# Output of a DFT surrogate for known or invented materials (not simulated directly)

Within ML-r2SCAN+rVV10, the IrSi(011) (MnP type)–Rh(001) interface (remark: this method failed a lab check) is found to have an interfacial work of separation of 4.45 J/m². Within ML-r2SCAN+rVV10, Ag(111) on MgB-ended MgB2(10−14) (aluminium diboride structure) (remark: this method failed a lab check) is found to have an interfacial work of separation of 1.87 J/m². the ScPO4(100) (zircon type)–AgMg(110) interface was studied in ML-r2SCAN+rVV10 (remark: this method failed a lab check), where its interfacial work of separation equals 0.73 J/m². Within ML-r2SCAN+rVV10, the Ga2O3(100) (β-gallia structure)–V(110) interface (remark: this method failed a lab check) is found to have an interfacial work of separation of 2.25 J/m².